* Zr2TiNi9N12 [Pmn21]: ML-DFT-r2SCAN incompressibility 182 GPa
* BaLu2ZnO5 [P-1]: ML-DFT-r2SCAN incompressibility 131 GPa
* In2 Mg1 P2 [P6_3/mmc]: ML-DFT-r2SCAN incompressibility 62 GPa
* B5 Ir1 Mn2 [I4/m]: ML-DFT-r2SCAN incompressibility 226 GPa
* GdIn2Ge3Mo3O10 [P31m]: ML-DFT-PBEsol incompressibility 64 GPa
* As7 Be6 Mo1 P7 [R3]: ML-r²SCAN+rVV10 incompressibility 92 GPa
* Ga1 Hg2 La1 [P6_3/mmc]: ML-DFT-r2SCAN incompressibility 64 GPa
* At6 Cd1 Rb2 Sr1 [Pnma]: ML-r²SCAN+rVV10 incompressibility 14 GPa
* RbTi2Cl7 [P21/m]: ML-r²SCAN+U+rVV10 incompressibility 18 GPa
* Sc2Cu4Zn3 [C2/m]: ML-DFT-r2SCAN incompressibility 110 GPa
* Mg7 Na5 Sr6 [P-3m1]: ML-DFT-r2SCAN incompressibility 16 GPa
* Bi3 Rh1 Zr5 [P6_3/mcm]: ML-DFT-r2SCAN incompressibility 111 GPa